Estimates for ideal, clean interfaces

surrogate r2SCAN+rVV10 predicts that the LiI(111) (Fm$\bar{3}$m)/PbSe(100) (Fm$\bar{3}$m) interface has a work of separation of 0.37 J/m².

surrogate r2SCAN+rVV10 predicts that the TiTe$_2$(0001) (P$\bar{3}$m1)/Cu$_2$SiSe$_3$(010) (Cc) interface (remark: this method failed a lab check: work of separation) has a work of separation of 0.23 J/m².

surrogate r2SCAN+rVV10 gives the Tc(0001) (P6$_3$/mmc)/SmSI(0001) (R$\bar{3}$m) interface (remark: this method failed a lab check: work of separation) a work of separation of 0.56 J/m².

surrogate r2SCAN+rVV10 gives the Sn(101) (I4$_1$/amd)/GaN(110) (F$\bar{4}$3m) interface (remark: this method failed a lab check: work of separation) a work of separation of 1.3 J/m².

surrogate r2SCAN+rVV10 predicts that the Sr$_2$Ta$_2$O$_7$(010) (Cmcm)/ScPdSb(110) (F$\bar{4}$3m) interface has a work of separation of 0.86 J/m².

surrogate r2SCAN+rVV10 predicts that the HfB$_2$(0001) (P6/mmm)/Zr$_3$Te(110) (I$\bar{4}$) interface has a work of separation of 7.16 J/m².

surrogate r2SCAN+rVV10 predicts that R-3m PtTe(0001) on Fm-3m NaH(100) (remark: this method failed a lab check: work of separation) has a work of separation of 0.43 J/m².

surrogate r2SCAN+rVV10 predicts that the IrO$_2$(110) (P4$_2$/mnm)/TiIr$_3$(100) (Pm$\bar{3}$m) interface has a work of separation of 4.1 J/m².

surrogate r2SCAN+rVV10 gives the PbS(110) (Fm$\bar{3}$m)/ZnAl$_2$S$_4$(110) (Fd$\bar{3}$m) interface a work of separation of 0.63 J/m².

surrogate r2SCAN+rVV10 predicts that Pm-3m LaCd(100) on Im-3m Na(100) has a work of separation of 0.81 J/m².

surrogate r2SCAN+rVV10 gives the TiAl(101) (P4/mmm)/ZrGe$_2$(001) (Cmcm) interface a work of separation of 2.89 J/m².

surrogate r2SCAN+rVV10 predicts that the ZrB$_2$(11$\bar{2}$0) (P6/mmm)/MgSc$_2$S$_4$(100) (Fd$\bar{3}$m) interface (remark: this method failed a lab check: work of separation) has a work of separation of 1.73 J/m².

surrogate r2SCAN+rVV10 predicts that the Pd(111) (Fm$\bar{3}$m)/BaS$_3$(101) (P$\bar{4}$2$_1$m) interface (remark: this method failed a lab check: work of separation) has a work of separation of 1.5 J/m².

surrogate r2SCAN+rVV10 gives Fm-3m CeO2(111) on Fd-3m Y2Ti2O7(110) a work of separation of 0.92 J/m².

surrogate r2SCAN+rVV10 gives the LaCu$_2$(0001) (P6/mmm)/YOF(0001) (R$\bar{3}$m) interface (remark: this method failed a lab check: work of separation) a work of separation of 0.65 J/m².

surrogate r2SCAN+rVV10 gives the Ta(110) (Im$\bar{3}$m)/SrMg$_2$Sb$_2$(10$\bar{1}$1) (P$\bar{3}$m1) interface (remark: this method failed a lab check: work of separation) a work of separation of 1.58 J/m².